Surrogate-model predictions

With ML-HSE06, we obtain for Ag on Hf's site next to C on Hf's site in HfO2 [Pca21] a complex binding energy for Ag_Hf^{3-} + C_Hf^{2-} → (Ag_Hf-C_Hf)^{5-} (energy released on pairing) of -0.04 eV. With surrogate HSE06, we obtain for the complex formed by substitutional Li on the Ga site and an interstitial Na atom (Li_Ga–Na_i) in 3C-gallium(III) phosphide a complex binding energy for Li_Ga^{2-} + Na_i^{+} → (Li_Ga-Na_i)^{-} (energy released on pairing) of 1.1 eV. With estimated HSE06, we obtain for the complex formed by substitutional F on the O site and substitutional Te on the O site (FO–TeO) in α-quartz silicon dioxide [P3_221, no. 154] a complex binding energy for F_O^{+} + Te_O^{+} → (F_O-Te_O)^{2+} (energy released on pairing) of -0.09 eV. With ML-predicted HSE06, we obtain for As on Mg's site next to O on Mg's site in MgO [Fm-3m] (remark: shallow levels aren't counted) a (2-/3-) triple acceptor level above the valence band of 5.48 eV. With ML-predicted HSE06, we obtain for the complex formed by substitutional N on the F site and substitutional Te on the F site (NF–TeF) in calcium difluoride [Fm-3m, no. 225] a complex binding energy for N_F^{3+} + Te_F^{4+} → (N_F-Te_F)^{7+} (energy released on pairing) of -0.78 eV. Calculations on the complex formed by substitutional B on the Ga site and substitutional F on the As site (BGa–FAs) in zinc-blende gallium(III) arsenide [F-43m, no. 216] with ML-HSE06 yield a complex binding energy for B_Ga^{0} + F_As^{0} → (B_Ga-F_As)^{0} (energy released on pairing) of 0.47 eV. Calculations on the complex formed by substitutional As on the Al site and a vacant Al site (AsAl–VAl) in alpha-aluminium oxide with ML-estimated HSE06 yield a complex binding energy for neutral pair from neutral constituents (energy released on pairing) of 6.77 eV. With surrogate HSE06, we obtain for the complex formed by substitutional Y on the In site and an interstitial Cl atom (Y_In–Cl_i) in CuAu-I ordered GaInAs2 (long-range-ordered alloy) a complex binding energy for Y_In^{0} + Cl_i^{-} → (Y_In-Cl_i)^{-} (energy released on pairing) of 0.35 eV. Calculations on Mo_i migration in zinc-blende indium(III) phosphide [F-43m, no. 216] (+3 charge state) with surrogate r2SCAN yield a migration barrier of 1.72 eV. With ML-predicted HSE06, we obtain for B on Ge's site next to P on Si's site in zinc-blende SiGe [F-43m] (an ordered alloy) a complex binding energy for Fermi level at the conduction band minimum (energy released on pairing) of 0.23 eV. Calculations on As_i migration in ordered ferroelectric hafnium zirconate [Pc, no. 7] (+3 charge state) with ML-r2SCAN yield a migration barrier of 1.94 eV. With ML-HSE06, we obtain for the complex formed by substitutional P on the N site and substitutional Si on the Al site (PN–SiAl) in wurtzite aluminium nitride [P6_3mc, no. 186] (remark: shallow levels aren't counted) a (+/-) transition level above the valence band of 5.18 eV. With ML-predicted r2SCAN, we obtain for Pd migration by the interstitial mechanism in Si2N2O [Cmc21] (orthorhombic, charge +2) a migration barrier of 0.76 eV. Calculations on Ca migration by the interstitial mechanism in BAs [F-43m] (zinc-blende, charge +2) with ML-r2SCAN yield a migration barrier of 2.04 eV. With estimated HSE06, we obtain for the complex formed by substitutional Mg on the Y site and substitutional Sc on the Y site (MgY–ScY) in cubic yttrium(III) oxide [Ia-3, no. 206] a complex binding energy for neutral pair from neutral constituents (energy released on pairing) of 0.19 eV. With ML-predicted HSE06, we obtain for Ti migration by the interstitial mechanism in SiC [F-43m] (3C, charge 0) a migration barrier of 2.19 eV. With ML-HSE06, we obtain for W on B's site next to interstitial vanadium (V, which isn't a vacancy) in h-BN [P63/mmc] a complex binding energy for W_B^{-} + vanadium_i^{0} → (W_B-vanadium_i)^{-} (energy released on pairing) of 2.63 eV. With estimated HSE06, we obtain for the complex formed by an interstitial H atom and an interstitial vanadium atom in rhombohedral lanthanum aluminum oxide [R-3c, no. 167] (remark: shallow levels aren't counted) a (4+/3+) transition level above the valence band of 2.19 eV. Calculations on S_i migration in zinc-blende ZnTe [F-43m, no. 216] (+2 charge state) with ML-predicted r2SCAN yield a migration barrier of 0.76 eV. Calculations on the complex formed by substitutional Ge on the Ti site and substitutional In on the Ti site (GeTi–InTi) in anatase (titania) with estimated HSE06 yield a complex binding energy for Ge_Ti^{0} + In_Ti^{-} → (Ge_Ti-In_Ti)^{-} (energy released on pairing) of 0.04 eV. Calculations on the complex formed by substitutional F on the N site and substitutional S on the N site (FN–SN) in α-gallium(III) nitride with estimated HSE06 (remark: shallow levels aren't counted) yield a (3+/+) transition level above the valence band of 1.94 eV. Calculations on the complex formed by antisite Ga on the Zn sublattice and substitutional P on the O site (GaZn–PO) in indium gallium zinc oxide [P2/m, no. 10] (long-range-ordered alloy) with ML-predicted HSE06 (remark: shallow levels aren't counted) yield a (+/0) donor level above the valence band of 1.5 eV. Calculations on the complex formed by substitutional Re on the Mo site and an interstitial Be atom (Re_Mo–Be_i) in molybdenite (molybdenum(IV) sulfide) [P6_3/mmc, no. 194] with surrogate HSE06 yield a complex binding energy for Re_Mo^{+} + Be_i^{+} → (Re_Mo-Be_i)^{2+} (energy released on pairing) of -0.26 eV. With ML-predicted HSE06, we obtain for the complex formed by substitutional Re on the Zr site and substitutional S on the O site (ReZr–SO) in monoclinic zirconium oxide [P2_1/c, no. 14] a complex binding energy for Re_Zr^{3+} + S_O^{0} → (Re_Zr-S_O)^{3+} (energy released on pairing) of 0.51 eV. Calculations on the complex formed by substitutional Ga on the In site and a vacant In site (GaIn–VIn) in bixbyite indium sesquioxide [Ia-3, no. 206] with estimated HSE06 yield a complex binding energy for Ga_In^{0} + Va_In^{0} → (Ga_In-Va_In)^{0} (energy released on pairing) of 0.35 eV. Calculations on Bi on Si's site next to Cl on Si's site in diamond cubic Si [Fd-3m] with surrogate HSE06 (remark: shallow levels aren't counted) yield a (+/0) donor level below the conduction band of 0.41 eV. Calculations on the complex formed by substitutional Zn on the Si site and an interstitial O atom (Zn_Si–O_i) in beta-trisilicon tetranitride with surrogate HSE06 yield a complex binding energy for Zn_Si^{0} + O_i^{+} → (Zn_Si-O_i)^{+} (energy released on pairing) of 0.99 eV. Calculations on C on Ge's site next to interstitial Cu in diamond-cubic Ge [Fd-3m] with ML-estimated HSE06 yield a complex binding energy for neutral pair from neutral constituents (energy released on pairing) of 0.03 eV. With estimated HSE06, we obtain for the complex formed by substitutional S on the O site and a vacant Sn site (SO–VSn) in tetragonal stannous oxide (remark: shallow levels aren't counted) a (-/2-) double acceptor level above the valence band of 0.5 eV. With estimated HSE06, we obtain for the complex formed by a vacant O site and an interstitial N atom (Va_O–N_i) in monoclinic gallia a complex binding energy for Fermi level in the middle of the gap (energy released on pairing) of 1.78 eV. With surrogate HSE06, we obtain for the complex formed by substitutional Ge on the Zn site and substitutional Sb on the Zn site (GeZn–SbZn) in wurtzite zinc(II) oxide (remark: shallow levels aren't counted) a (5+/3+) transition level above the valence band of 0.85 eV. Calculations on N_i migration in tetragonal strontium titanium oxide [I4/mcm, no. 140] (-3 charge state) with ML-estimated HSE06 yield a migration barrier of 1.59 eV.